Rough figures, taken from calculations and perturbed at random

Task: estimate the approximate hybrid DFT (HSE06) result for yttrium substituting for aluminum neighboring a missing aluminum atom in alpha-Al2O3 (remark: Y_Al–v_Al can rearrange into a lower defect; v_Al can rearrange into a lower defect).
Answer: E_b ((Y_Al-v_Al)^0 from Y_Al^0 + v_Al^0, > 0 is attractive) 1.12 eV

Q: What does approximate hybrid DFT (HSE06) give for Mg on Ga's site next to Sc on Ga's site in wurtzite GaN (space group P63mc)?
A: The E_b ((Mg_Ga-Sc_Ga)^1- from Mg_Ga^1- + Sc_Ga^0, > 0 is attractive) is 0 eV.

Q: What does approximate hybrid DFT (HSE06) give for sulfur substituting for carbon neighboring vanadium substituting for silicon in 4H-CSi?
A: The E_b (p-type limit, E_F = E_v, > 0 is attractive) is 0.18 eV.

Q: What does approximate hybrid DFT (HSE06) give for Al on Ga's site next to Be on Ga's site in β-Ga2O3 (space group C2/m)?
A: The E_b (Fermi level at the host's own trapped hole's level, > 0 is attractive) is 0.12 eV.

Task: estimate the approximate hybrid DFT (HSE06) result for barium substituting for hafnium neighboring tin substituting for hafnium in monoclinic HfO2 (remark: some electrons of Ba_Hf–Sn_Hf(-4) may be the host's own; the host may rearrange around Ba_Hf–Sn_Hf(-4)).
Answer: E_b ((Ba_Hf-Sn_Hf)^4- from Ba_Hf^2- + Sn_Hf^2-, > 0 is attractive) -0.62 eV

Q: What does approximate hybrid DFT (HSE06) give for S on N's site next to interstitial N in wurtzite AlN (space group P63mc) (remark: the host may rearrange around S_N–N_i(-2))?
A: The E_b ((S_N-N_i)^2- from S_N^1+ + N_i^3-, > 0 is attractive) is 2.04 eV.

Task: estimate the approximate hybrid DFT (HSE06) result for the zinc–vacancy pair in diamond cubic Si (space group #227).
Answer: E_b ((Zn_Si-v_Si)^0 from Zn_Si^0 + v_Si^0, > 0 is attractive) 2.27 eV

Q: What does approximate hybrid DFT (HSE06) give for La on Zr's site next to Mg on Zr's site in monoclinic ZrO2 (space group P21/c)?
A: The E_b (E_F = E_v + E_g/2, > 0 is attractive) is 0.34 eV.